Estimates, from a fitted model

# ML-estimated cell parameter c [angstroms]; ML-estimated hardness [GPa]
Ga0.03In1.97Se3 (P61): 16.84, 1.86
Rb2BaPt2C8P8 (P4/mmm): 8.40, 3.27
Mo2.1Mn2.9SiB2 (I4/mcm): 7.87, 13.2
ZrGa5Co (P4/mmm): 7.47, 4.53
Fe2BiO4F (P32): 8.03, 4.75
NiSr3Sb2O9 (P-3m1): 9.68, 7.5
Mn2.95Ga0.53Si0.47 (P63/mmc): 5.23, 7.9
LuFe7.23Ga4.77 (I4/mmm): 6.10, 7.2
OsB0.9P0.1 (P-6m2): 5.55, 17.4
H4IK2O4Y (P4/nmm): 6.34, 1.39
K5Au3 (I4/m): 8.23, 0.53
MnPdF6 (R-3): 13.08, 3.85
CdGe2P4Zn (I-4): 10.84, 8.9
Cr4Ga17Pt0.96Rh0.04 (R3m): 10.30, 3.97
BaBeH4O4 (I41/acd): 9.65, 2.56
Tl0.017K0.153ZrS2 (P-3m1): 12.00, 3.41
SmMn3Ga7 (R-3c): 6.12, 5.0
Cr2MgN (P63/mmc): 10.12, 7.8
KBiF4 (I41/a): 12.31, 1.15
Pr2Bi (I4/mmm): 14.70, 1.91
Ce2Zn12Cu (P4/nbm): 7.23, 4.51
TeH11C5NO (R-3): 11.03, 1.42
TbBi2 (P63/mmc): 8.72, 1.51
EuFe2As1.18P0.82 (I4/mmm): 11.50, 4.62
LaRuC2 (P41): 9.17, 9.3
CaFeGe (P4/nmm): 6.70, 4.91
ZrFeF6 (R-3): 14.39, 2.99
Hf0.01Zr0.99SiO4 (I41/amd): 5.97, 17.3
CaVN2 (R-3m): 14.94, 14.1
Cd0.85Cu0.15S (P63mc): 9.15, 1.50
NaLaTiO4 (P4/nmm): 14.49, 5.6
SrPb4S9 (P321): 9.47, 1.38